Estimates, from a fitted model

For each compound: ML-estimated point of fusion [K]; ML-estimated modulus of rigidity [GPa]; ML-estimated Debye temperature [kelvin]; ML-estimated thermal conductivity [W/(m K)]; ML-estimated bulk modulus [GPa]
F2 (P63/mmc, hexagonal): 76.5 3.49 160 2.47 3.87
Bi3Ca4: 1564 18.4 170 1.02 40.0
EuSiCdSe4 (Ama2): 1243 18.7 200 1.05 39.3
NRb4N3: 657 8.2 170 1.65 16.7
Rb4Re6S13: 1262 20.4 200 2.35 36.6
PrK3I6: 848 5.6 110 0.54 11.4
CdReCr: 1612 79 330 22.3 154
MgLi2GeS4: 1183 18.4 350 4.25 43.9
ScHo6EuO12: 2411 70 410 3.52 152
ScNa3Cl6: 842 10.7 260 1.52 20.1
Ca3SiI2: 1441 17.9 240 1.15 27.6
BiV (Pm-3m, cubic): 1339 37.4 200 8.9 66
HgTlCsBr3Cl: 588 5.8 99 0.227 13.0
AlMgHf (F-43m, cubic): 1537 58 340 15.7 93
CoK6Te4: 1006 7.6 150 0.97 16.9
YbS2F5: 693 11.7 210 1.88 22.7